| Compound | Space group | Theory | Result |
|---|---|---|---|
| Ba3Ra3Y2Sc2O12 | P-1, No. 2 | ML-hybrid DFT (HSE06) | electronic dielectric constant 3.92 |
| IrScS | P213, No. 198 | ML-HSE06, on the structure from r2SCAN+rVV10 | optical dielectric constant ε∞ calculated with HSE06 15.4 |
| Sr5NbN5 | Pbcm, No. 57 | ML-DFT (r2SCAN) | r2SCAN-calculated ε_inf 5.62 |
| Li5AlSi2PdO10 | P21, No. 4 | ML-DFT (r2SCAN) | electronic dielectric constant 3.34 |